These calculated values have been blurred a little, so none is exact.

The approximate r2SCAN (VASP, relaxed) prediction for the segregation energy from the bulk of C for Ge in plane 2 (site 5, with 3 Ge and 1 Si as neighbours) at a contact of amorphous Ti0.50(Si,Ge)0.50 on Si0.5Ge0.5, wide sample 9 is 0.48 eV.
The approximate hybrid DFT (HSE06) prediction for the transition level above valence band (+3/+1) of the Sn_{Ga}-v_{O} associate in β-Ga2O3 (remark: Sn_Ga–v_O(+3) has rearranged away from the named sites) is 2.41 eV.
The approximate r2SCAN (VASP, relaxed, spin orbit: False) result for the shift of the electron barrier of Sn for Si in the film (site 11, with 6 Ti and 2 Si as neighbours) at a contact of amorphous Ti0.62Si0.38 on Si, sample 2 is -0.1 eV.
The approximate DFT (r2SCAN) data give the lowest energy found relative to the nearest pair (charge -1, 3.73 Å apart) for the C_{N}-In_{Ga} associate in GaN (gallium nitride) as -0.1 eV.
